SrCa7Si2Ge2 (Pc) | ML-DFT (r2SCAN) | ion-clamped dielectric constant: 13.1
rubidium telluride (Fm$\bar{3}$m) | ML-r2SCAN and r2SCAN+rVV10 | ion-clamped dielectric constant: 3.23
Ca$_3$PbS$_4$ (P$\bar{3}$1m) | ML-hybrid DFT (HSE06) | ion-clamped dielectric constant: 5.71
AgCaLaSeTe$_2$ (Cmcm) | ML-r2SCAN and r2SCAN+rVV10 | ion-clamped dielectric constant: 8.1
SrC2O5 (Pc) | ML-hybrid DFT (HSE06) | ion-clamped dielectric constant: 2.39
aspartic acid (P2$_1$) | ML-hybrid DFT (HSE06) | ion-clamped dielectric constant: 2.44
O$_6$Sn$_2$Ti (P4$_2$/mnm) | ML-r2SCANh | ion-clamped dielectric constant: 4.58
O$_{20}$Pt$_2$Ti$_5$Zr$_3$ (R3m) | ML-DFT (r2SCAN) | ε$_∞$ (r2SCAN): 6.05
TiV4Mo2W2O20 (Pnna) | ML-r2SCAN+U+rVV10 and HSE06 | ion-clamped dielectric constant: 6.13
GaNaS$_2$ (P3m1) | ML-DFT (r2SCAN) | ε$_∞$ (r2SCAN): 4.97
Fe$_3$H$_2$K$_2$O$_{10}$V$_2$ (P2$_1$/c) | ML-r2SCAN+U and HSE06 | ion-clamped dielectric constant: 3.47
Al$_3$Ga$_3$S$_{16}$Se$_8$V$_6$ (R3m) | ML-r2SCAN and r2SCAN+rVV10 | ion-clamped dielectric constant: 8.3
H$_2$O$_9$Si$_4$ (P2$_1$2$_1$2$_1$) | ML-r2SCAN0 | ion-clamped dielectric constant: 2.23
Ag$_2$BLuS$_4$ (I$\bar{4}$) | ML-DFT (r2SCAN) | ion-clamped dielectric constant: 6.48
CrF$_6$Ga (R$\bar{3}$) | ML-r2SCAN+U and HSE06 | ion-clamped dielectric constant: 2.36
MgZnGa4Ge2N8 (P-4) | ML-r2SCANh | ion-clamped dielectric constant: 5.08
K2Li2V3PO12 (Cc) | ML-DFT (r2SCAN) | ion-clamped dielectric constant: 2.90
TmCuB5O10 (Ibam) | ML-hybrid DFT (HSE06) | ion-clamped dielectric constant: 2.94
GdHo$_3$Ni$_3$S$_{12}$ (P2$_1$/m) | ML-hybrid DFT (HSE06) | ion-clamped dielectric constant: 9.2
SrMgOTe (P3m1) | ML-hybrid DFT (HSE06) | ion-clamped dielectric constant: 4.63
Ba$_2$CaCoCr$_2$F$_{14}$ (C2/c) | ML-r2SCAN+U and HSE06 | ion-clamped dielectric constant: 2.37
F$_6$FrSbV (P3) | ML-r2SCAN+U+rVV10 and HSE06 | ion-clamped dielectric constant: 2.45
Ca$_6$O$_8$Si (Fm$\bar{3}$m) | ML-hybrid DFT (HSE06) | ion-clamped dielectric constant: 3.05
AlCsFeH$_6$ (P$\bar{3}$m1) | ML-DFT (r2SCAN) | ε$_∞$ (r2SCAN): 3.76
CuNpRbSe$_3$ (Cmcm) | ML-DFT (r2SCAN) | ion-clamped dielectric constant: 6.65
CeCoO$_8$Pa$_2$ (P2/m) | ML-r2SCAN+U and HSE06 | ion-clamped dielectric constant: 5.31
La2CoF8 (C2/m) | ML-r2SCAN+U and PBEsol+U | ion-clamped dielectric constant: 2.59
Au$_4$H$_2$K$_3$Rb$_9$Sb$_6$ (Pm) | ML-hybrid DFT (HSE06) | ion-clamped dielectric constant: 5.69
Ca$_3$S$_7$Sn$_2$ (Cmmm) | ML-r2SCAN and r2SCAN+rVV10 | ion-clamped dielectric constant: 6.31
GeLi$_2$Na$_4$S$_2$Sb (P1) | ML-HSE06+D3 | ion-clamped dielectric constant: 6.11
As$_9$GaLi$_{16}$Ti$_2$ (P$\bar{1}$) | ML-DFT (r2SCAN) | ε$_∞$ (r2SCAN): 7.90
SnF2 (Pbcn) | ML-DFT (r2SCAN) | ε$_∞$ (r2SCAN): 3.23